Q: What does ML-HSE give for ZnF$_{2}$ (P4$_{2}$/nmc)?
A: The estimated band gap is 6.20 eV.

Q: What does ML-r²SCAN+rVV10 give for CaYBiSe$_{4}$ (P2/m) (remark: without LO-TO splitting)?
A: The top optical phonon is 226 cm⁻¹.

Q: What does ML-r²SCAN give for MoP$_{4}$B$_{4}$ (I$\bar{4}$2d)?
A: The energy of formation is -0.28 eV per atom.

Task: estimate the ML-r²SCAN result for CaPt3S4 (Pm-3n).
Answer: plasma frequency 1.07 eV

Q: What does ML-PBE0 give for VBO$_{4}$ (P3$_{1}$21)?
A: The electronic permittivity is 3.27.

Q: What does ML-r²SCAN+rVV10 with HSE06 band edges give for an yttrium-for-mercury substitution in ordered Hg$_{0.5}$Cd$_{0.5}$Se$_{0.5}$S$_{0.5}$ (R3m) (under the most favorable growth conditions for the defect) (remark: further charges may be stable)?
A: The formation energy with Fermi level in mid gap is 0.91 eV.

Q: What does ML-r²SCAN give for an isolated Ba solute atom in Sn (I4$_{1}$/amd)?
A: The heat of solution from its element is -1.16 eV.

Q: What does ML-r²SCAN+rVV10 with HSE06 band edges give for tetragonal BAsO$_{4}$ (100) contacted by tetragonal TaAs (001) (remark: this method failed a lab check)?
A: The electron barrier is 2.11 eV.

Task: estimate the ML-r²SCAN+D3 result for non-crystalline Ga$_{36}$S$_{40}$Sb$_{8}$Si$_{6}$Te$_{10}$ (remark: a learned potential made the glass).
Answer: estimated gap without tail states 1.80 eV

Q: What does ML-HSE give for LaNpZrS$_{4}$ (Imma)?
A: The estimated band gap is 0.00 eV.

Q: What does ML-G0W0 with spin-orbit coupling give for HfZrSnO6 (C2)?
A: The estimated band gap is 5.21 eV.

Q: What does ML-r²SCAN+rVV10 with HSE06 band edges give for a bismuth-for-indium substitution in ZnIn$_{2}$GeAs$_{4}$ (I$\bar{4}$2m) (remark: further charges may be stable)?
A: The transition level above valence band (+1/0) is 0.44 eV.

Task: estimate the ML-HSE result for Sm$_{6}$MoO$_{12}$(0001) surface (R$\bar{3}$) (from the bulk band edges) (remark: 4f levels left out).
Answer: ionization potential 6.78 eV

Q: What does ML-r²SCAN give for non-crystalline Si$_{0.73}$La$_{0.24}$Mg$_{0.03}$O$_{x}$N$_{y}$ (N/(N+O) = 0.33) (remark: a learned potential made the glass)?
A: The estimated gap with tail states is 3.34 eV.

Q: What does ML-HSE give for an oxygen interstitial in Na$_{8}$PbO$_{6}$ (R$\bar{3}$) (remark: further charges may be stable)?
A: The transition level above valence band (+1/0) is 0.95 eV.

Task: estimate the ML-r²SCAN result for Y$_{2}$Hf$_{2}$Sc$_{10}$Ga(201) surface (Pbam).
Answer: work function 3.38 eV

Task: estimate the ML-r²SCAN+rVV10 result for amorphous In30Sn29Al26Ga15 oxide (remark: a learned potential made the glass).
Answer: formation energy -2.15 eV/atom

Task: estimate the ML-r²SCAN result for Ca$_{3}$Ti$_{2}$MnCrNi$_{2}$C$_{6}$(101) surface (I$\bar{4}$m2).
Answer: adsorption energy of H by r2SCAN -1.03 eV

Q: What does ML-r²SCAN give for K$_{4}$Cd$_{3}$O$_{5}$(001) surface (C2/c)?
A: The ionization potential is 3.13 eV.

Task: estimate the ML-r²SCAN with HSE06's shift result for non-crystalline Al$_{0.47}$Ta$_{0.36}$Zr$_{0.17}$O$_{1.945}$ (remark: a learned potential made the glass; this method failed a lab check).
Answer: estimated Tauc gap 4.94 eV

Q: What does ML-r²SCAN give for FrTi$_{9}$B$_{9}$N$_{7}$(201) surface (P222$_{1}$)?
A: The work function is 3.11 eV.

Q: What does ML-r²SCAN+rVV10 give for monolayer SnSe on Pt3Sn(111)?
A: The unrelaxed work of separation is 1.59 J/m².

Task: estimate the ML-r²SCAN+U result for Li$_{4}$Ni$_{3}$Ti$_{3}$Sb$_{2}$O$_{16}$ (P$\bar{1}$).
Answer: shear modulus 69 GPa

Q: What does ML-r²SCAN+rVV10 with HSE06 band edges give for the CaWO$_{4}$ (001)–Ru (0001) interface?
A: The electron barrier is 1.46 eV.